Estimates, from a fitted model

Table. ML-estimated band gap [electronvolts].
AuSCl₇ is 2.78
Ga₁.₀₁Cu₀.₅Se₂.₅ is 1.40
KZn₂GaO₄ is 3.73
BaBiFO2 is 3.43
Ni0.95Co0.05Nb2O5.85N0.1 is 2.64
NaSrCO₃F is 6.38
Sm(AgS)3 is 1.77
CsTl(PSe₄)₂ is 1.99
tetragonal LaZn₀.₉₅Ni₀.₀₅AsO [P4/nmm] is 1.36
Si₂.₈₅Ge₀.₁₅N₄ is 5.23
InCl₃ is 5.10
In₂Se₂.₈Te₀.₂ is 1.59
La₉InS₁₅ is 2.47
TmBSb₂O₈ is 3.56
tetragonal YbTe₀.₀₆S₀.₉₄F [P4/nmm] is 2.14
K₂Hf₀.₉₉₂Os₀.₀₀₈Cl₆ is 4.46
NaIrS₂ is 1.35
NiTaN2 is 0.74
CdMg₃(SCl₂)₂ is 4.47
NaTbGeSe₄ is 2.17
Y₆MgSn₄Se₁₈ is 1.15
NiO₀.₉₂Sb₀.₀₈ is 3.13
CsCl₀.₂Br₀.₈ is 7.09
Sc3BiO6 is 3.46
CuSbPbS₁.₅₉Se₁.₄₁ is 1.04
Rb2AgBi0.5Sb0.5Br6 is 2.10
KMg(PrO₂)₃ is 4.81
H₄Pb₃V₄N₄O₄ is 1.24
Mg₀.₇₅Pb₀.₂₅S is 2.45
GeS₀.₉₄Te₀.₀₆ is 1.45
Mn₀.₂Co₀.₈Bi₂O₄ is 2.20
K2Ca0.48Hg5.52S7 is 1.80